Surrogate-model predictions (not simulated directly).

Q: What does ML-r²SCAN give for AuSrGe3 [I4mm, no. 107]?
A: The bulk-to-shear modulus ratio is 2.65.

Q: What does ML-r²SCAN give for Au2Ag2In3Zn4Zr [R32, no. 155]?
A: The bulk-to-shear modulus ratio is 3.40.

Q: What does ML-r²SCAN give for Sc10Cu13Ni5B2 [Pmm2]?
A: The bulk-to-shear modulus ratio is 2.84.

Q: What does ML-r2SCAN+rVV10 give for Ag7Al3La8Ba7Te27 [P21/c, no. 14]?
A: The bulk-to-shear modulus ratio is 1.95.